{"formula": "amorphous Si63Mg32Ti5 oxynitride with 25% N", "xc": "ML-HSE", "remark": "a learned potential made the glass", "estimated gap with tail states [eV]": 3.68}
{"formula": "a-Ge7Si12As44Sb9Te28 (at.%)", "xc": "ML-r2SCAN+D3", "remark": "a learned potential made the glass", "estimated gap without tail states [eV]": 1.18}
{"formula": "a-SiO2–Ta2O5–Sc2O3 (74.2 mol% SiO2, 20.1 mol% Ta2O5, 5.7 mol% Sc2O3)", "xc": "ML-r²SCAN", "remark": "a learned potential made the glass", "estimated gap with tail states [eV]": 3.98}
{"formula": "amorphous Cd44Al30Y14Si12 oxide", "xc": "ML-HSE", "remark": "a learned potential made the glass", "estimated gap with tail states [eV]": 4.07}
{"formula": "a-Si0.87Ti0.08Mg0.05O1.78N0.11", "xc": "ML-HSE", "remark": "a learned potential made the glass", "estimated gap with tail states [eV]": 4.01}
{"formula": "a-Sc0.53Ge0.3Al0.17O1.2N0.3", "xc": "ML-r²SCAN", "remark": "a learned potential made the glass", "estimated gap with tail states [eV]": 3.20}
{"formula": "a-SiO2–Al2O3–Y2O3 (82.4 mol% SiO2, 14.7 mol% Al2O3, 2.9 mol% Y2O3)", "xc": "ML-r²SCAN", "remark": "a learned potential made the glass", "estimated gap with tail states [eV]": 4.78}
{"formula": "a-Y0.52Si0.48O1.35N0.26", "xc": "ML-r²SCAN", "remark": "a learned potential made the glass", "estimated gap with tail states [eV]": 3.80}